Please note that all values here are machine-learned estimates of the indicated method's results, not actual calculations or measurements. Some random noise has been added.

Modelling Cl_i-Zr_i in h-boron nitride with ML-predicted HSE06, one finds that the binding energy (positive if they attract) (between neutral defects) is 4.78 eV.
Evaluating the interfacial segregation energy for the Hf4CuSi4 (relaxed from COD 7213544)/silicon(110) heterointerface hosting a single Ge atom replacing Si (remark: an idealized interface) with ML-predicted r2SCAN gives 0.1 eV.
The ML-predicted r2SCAN result for the segregation energy per atom (most stable interface position minus a position inside the semiconductor) of a single Li interstitial at the plane of contact between V3Ge (relaxed from COD 1538974) and silicon(110) (remark: an idealized interface) is -0.7 eV.
As for Se on O's site next to interstitial Na in InGaZnO4 (P2/m, an ordered alloy), the pairing energy (energy cost of separating the pair) for neutral pair from neutral constituents with ML-predicted HSE06 comes out at -0.2 eV.
In this work, the interfacial work of separation (both surfaces relaxed, impurity retained by the one that binds it more strongly) for the strontium(001)/Ti-terminated titanium diboride (0001) (aluminium diboride type) stack with N at a coverage of 1.00 ML between the layers (remark: not checked against measurements) at the ML-predicted r2SCAN level is 1.86 J/m².
What does ML-predicted r2SCAN give for the relaxed separation energy per unit area of the lead(001)/yttrium fluoride (001) (β-YF3 type) stack with 2.3e14 Al atoms per square centimetre between the layers (remark: not checked against measurements)? 0.25 J/m².
For the S_Te–Cu_Cd complex in cubic CdTe, the binding energy (neutral defects, positive means attraction) at the ML-predicted HSE06 level of theory is 0.0 eV.
Note on the vacancy-dopant cluster Ga3V in diamond cubic Si after capturing an extra Cl atom between lattice sites (remark: all defects neutral): interstitial-to-cluster binding energy with ML-predicted HSE06 is about 5.03 eV.
Within ML-predicted r2SCAN, the impurity-modified work of separation for iron(110) in contact with hafnium carbide (001) (rock salt type) across an interface containing 4.0e14 H atoms per square centimetre (remark: not checked against measurements) comes to 3.1 J/m².
The relaxed work of separation for titanium nitride (001) on tantalum nitride (110) (rock salt structure) with Zr at 11.9 atoms per nm² trapped beneath the film (remark: this method has passed no lab check, and failed one on pairs that react), according to ML-predicted r2SCAN+rVV10, is 2.15 J/m².
For the binding energy for neutral pair from neutral constituents (isolated defects minus complex) of a pair made of sulfur on the oxygen site and gold in an interstitial position (S_O–Au_i) in B4 ZnO, ML-predicted HSE06 yields about -0.2 eV.
With ML-predicted r2SCAN, the interfacial work of separation for a layer of iron(110) on a substrate of titanium nitride (001) (rock salt type) with Cl at an areal density of 5.6 nm^-2 sandwiched between them (remark: not checked against measurements) is 0.4 J/m².
ML-predicted r2SCAN work of separation after relaxation for the nickel(001)/SrO-terminated strontium titanate (001) (cubic perovskite type) boundary decorated with F at 2.6 atoms per nm² (remark: not checked against measurements): about 0.6 J/m².
When Ag_W-Pdᵢ in 2H-WSe₂ (P6₃/mmc, No. 194) is treated with ML-predicted HSE06, the association energy (energy cost of separating the pair) for neutral defects is 2.1 eV.
Turning to the bismuth(0001)/yttrium hexaboride (111) (calcium hexaboride type) boundary decorated with a sheet density of 6.1e14 Ti atoms per cm² (remark: not checked against measurements), the ML-predicted r2SCAN work of separation after relaxation amounts to 1.7 J/m².
Within the ML-predicted r2SCAN approximation, the energy of segregation (dopant at the optimal interface site minus dopant in the semiconductor) for lanthanum monogermanide on silicon(001) with a single S interstitial at the interface (remark: an idealized interface) takes the value about -4.2 eV.
Turning to Mg at a site normally held by Si placed at the Sr5Ge3-on-silicon(110) interface (remark: an idealized interface), the ML-predicted r2SCAN interface segregation energy amounts to -3.2 eV.
